film of Rb2SnCl6(111) on Si2N2O(100), lattice match 2 | ML-r²SCAN+rVV10 with HSE06 band edges | ΔE_v (film relative to the substrate) 0.39 eV
KRb3Ac2La2Te8 in P21 | ML-r²SCAN+rVV10 | bulk modulus B 27.0 GPa